{"formula": "GaAs/AlP0.6875Sb0.3125 on In0.25Al0.75As(001)", "xc": "ML-HSE06 + SOC", "remark": "this method failed a lab check", "valence band offset ΔE_v (positive if lower in the second layer) [eV]": 0.28}
{"formula": "Ba4GaAl5MoO16", "sg": "No. 119", "case": "(114) slab, from the bulk band edges", "xc": "ML-HSE06", "ionization potential (IP) [eV]": 6.97}
{"formula": "Sb/ZnO(000-1) Schottky junction", "xc": "ML-r2SCAN with HSE06 band edges", "remark": "this method failed a lab check", "n-SBH [eV]": 0.73}
{"formula": "NaCuTiS3", "sg": "No. 62", "case": "V_S", "xc": "ML-DD-RSH-CAM", "remark": "further charges may be stable", "trap level E_t − E_v (-1/0) [eV]": 1.04}
{"formula": "Rb3CaCd2F9", "sg": "No. 164", "case": "(0001) slab", "xc": "ML-r2SCAN", "ionization potential (IP) [eV]": 6.61}
{"formula": "Ca2ZnWN4", "sg": "Pmn21", "xc": "ML-r2SCAN", "formation enthalpy [eV/atom]": -0.94}
{"formula": "Ba2LuPdO6", "sg": "No. 225", "xc": "ML-r2SCAN", "G-modulus [GPa]": 79}
{"formula": "K2Co2Ir4Se8S", "sg": "No. 227", "case": "(311) slab", "xc": "ML-r2SCAN+rVV10", "ionization potential (IP) [eV]": 4.43}